These calculated values have been blurred a little, so none is exact

| compound | space group | system | functional | remark | result |
|---|---|---|---|---|---|
| cubic Sc2O3 | Ia-3 | substitutional Al on the Sc sublattice paired with Al at a Sc site | approximate HSE06 | - | +1/0 thermodynamic level (from VBM) 0.18 eV |
| baddeleyite (ZrO2) | - | Ga_Zr-Nb_Zr pair | approximate HSE06 | - | ε(+1/0) − E_V 0.63 eV |
| wurtzite AlN | - | N monovacancy and substitutional Ge on the Al site on neighbouring sites | approximate HSE06 | Ge_Al–v_N(+4) may not be converged; at or just beyond a band edge in HSE06 | ε(+4/+3) above the valence band maximum -0.57 eV |
| 4H-SiC | - | nitrogen atom occupying a carbon site next to a V_C vacancy | approximate HSE06 | - | transition level above valence band (+1/0) 1.92 eV |
| θ-Al2O3 | - | Mg substituting for Al in the first coordination shell of a vacancy on the Al sublattice | approximate HSE06 | Mg_Al–v_Al can rearrange into a lower defect | location of ε(-1/-2) above the valence band edge 1.24 eV |
| monoclinic HfO2 | - | N_O-V_O pair | approximate HSE06 | N_O–v_O(+6) may not be converged; the host may rearrange around N_O–v_O(+5) | ε(+6/+5) referenced to the valence band edge 1.19 eV |
| HfZrO4 | Pc | W at a site normally held by Hf adjacent to the Al-on-Zr substitution, an ordered alloy | approximate HSE06 | - | transition level above valence band (-2/-3) 4.89 eV |